{"compound": "Bi in contact with ZnO(10-10)", "method": "ML-r²SCAN with HSE06 band edges", "remark": "this method failed a lab check", "n-type SBH [eV]": 0.13}
{"compound": "Mg2Ni5Ga", "space_group": "Pbam", "system": "neutral Mg vacancy, Mg-rich", "method": "ML-r²SCAN", "ΔEf [eV]": 2.07}
{"compound": "amorphous Ge60Na21P19 oxide", "method": "ML-r²SCAN with HSE06's shift", "remark": "a learned potential made the glass; this method failed a lab check", "predicted Tauc band gap [eV]": 4.76}
{"compound": "a-Ga17S20Se63", "method": "ML-r²SCAN with HSE06's shift", "remark": "a learned potential made the glass; this method failed a lab check", "predicted Tauc band gap [eV]": 1.39}
{"compound": "tetragonal ZrWO4", "space_group": "I41/amd", "method": "ML-r²SCAN+U", "mean linear CTE at 300 K [ppm/K]": 6.5}
{"compound": "a-Ge0.1Sb0.3Se0.6", "method": "ML-r²SCAN+rVV10", "remark": "a learned potential made the glass", "material density [g/cc]": 4.94}
{"compound": "film of ScNi on amorphous ZrO2", "method": "ML-r²SCAN", "remark": "a learned potential made the glass; this method failed a lab check", "EWF [eV]": 3.63}
{"compound": "ZrS3 monolayer supported on Td-MoTe2", "method": "ML-r²SCAN+rVV10", "work of separation without relaxation [J m⁻²]": 0.29}
{"compound": "monoclinic Mg2Cu3Ge2", "space_group": "C2/m", "system": "(001) surface", "method": "ML-r²SCAN", "WF [eV]": 4.10}
{"compound": "Ag4P2S7", "space_group": "C2/c", "system": "Ag vacancy", "method": "ML-r²SCAN with HSE06 band edges", "remark": "further charges may be stable", "(0/-1) acceptor level above the valence band [eV]": 0.27}
{"compound": "tetragonal AlInAs2(100) [zincblende (110)] covered by cubic SrN2O6(100)", "method": "ML-r²SCAN+rVV10 with HSE06 band edges", "ΔEv (SrN2O6 relative to AlInAs2) [eV]": -4.67}
{"compound": "MgSiAsP", "space_group": "Cc", "system": "Al on Si's site", "method": "ML-DD-RSH-CAM", "remark": "further charges may be stable", "(0/-1) acceptor level above the valence band [eV]": 0.13}
{"compound": "monoclinic C10H16ClN", "space_group": "P21", "method": "ML-r²SCAN+rVV10", "CBM effective mass [m₀]": 4.9}
{"compound": "B2 HoRh(111)/cubic SiGe(110) Schottky contact", "method": "ML-r²SCAN+rVV10 with HSE06 band edges", "remark": "this method failed a lab check; 4f levels left out", "n-type SBH [eV]": 0.76}
{"compound": "hexagonal MgTi14Zn16Mo3N34", "space_group": "P63/mmc", "method": "ML-r²SCAN", "optical dielectric constant calculated with r2SCAN": 11.8}
{"compound": "a-Mg0.66Pb0.34O", "method": "ML-r²SCAN+rVV10", "remark": "a learned potential made the glass", "formation energy E_f [eV atom⁻¹]": -2.27}
{"compound": "monolayer WSSe (S side down) on Zn(0001)", "method": "ML-r²SCAN+rVV10 with HSE06 band edges", "remark": "this method failed a lab check", "n-type SBH [eV]": 0.37}
{"compound": "CsAlSi3As4", "space_group": "P-1", "method": "ML-G0W0 with spin-orbit coupling", "predicted band gap [eV]": 2.25}
{"compound": "orthorhombic Mn5Ni", "space_group": "Cmmm", "system": "(151) surface", "method": "ML-r²SCAN+rVV10", "surface energy [J m⁻²]": 2.09}
{"compound": "Sc21Sb2P6Au6", "space_group": "P-3m1", "method": "ML-r²SCAN+rVV10", "intraband plasma frequency [eV]": 1.61}
{"compound": "cubic RbAuGe2Cl6", "space_group": "Pa-3", "method": "ML-r²SCAN", "G-modulus [GPa]": 4.35}
{"compound": "orthorhombic CaCrHf2N4", "space_group": "Cmcm", "method": "ML-HSE06", "predicted band gap [eV]": 0.00}
{"compound": "VPt3 in contact with β-Ga2O3(-201)", "method": "ML-r²SCAN with HSE06 band edges", "remark": "this method failed a lab check", "n-type SBH [eV]": 0.29}
{"compound": "trigonal Sr4Cd2As2Se3", "space_group": "P-3m1", "method": "ML-r²SCAN+rVV10", "effective hole mass [m₀]": 0.53}
{"compound": "a-Li2O-CaO-SiO2 (22 mol% CaO and 20.5 mol% SiO2, balance Li2O)", "method": "ML-r²SCAN with HSE06's shift", "remark": "a learned potential made the glass; this method failed a lab check", "predicted Tauc band gap [eV]": 5.31}
{"compound": "rhombohedral Y4MgZn2Ga", "space_group": "R-3m", "method": "ML-r²SCAN", "intraband plasma frequency [eV]": 3.03}
{"compound": "In0.5Al0.5As0.625Sb0.375–AlGaSb (62.5% Al) heterointerface, strained to Al0.125Ga0.875Sb (001)", "method": "ML-HSE06+SOC", "remark": "this method failed a lab check", "ΔEv (In0.5Al0.5As0.625Sb0.375 relative to Al0.625Ga0.375Sb) [eV]": -0.25}
{"compound": "orthorhombic Y3Cu4Si4", "space_group": "Immm", "method": "ML-r²SCAN", "intraband plasma frequency [eV]": 3.27}
{"compound": "Na2S5", "space_group": "Pnma", "system": "at 300 K", "method": "ML-r²SCAN", "isotope-pure lattice thermal conductivity (LTC) [W m⁻¹ K⁻¹]": 0.79}
{"compound": "orthorhombic Ba5Co2Bi", "space_group": "P21212", "method": "ML-PBEsol, from the Fermi surface", "⟨ωp⟩ [eV]": 1.07}
{"compound": "USn2Se4", "space_group": "Pbam", "system": "temperature: 300", "method": "ML-r²SCAN", "isotope-pure κph at T = 300 K, averaged over directions (BTE, r2SCAN) [W m⁻¹ K⁻¹]": 0.88}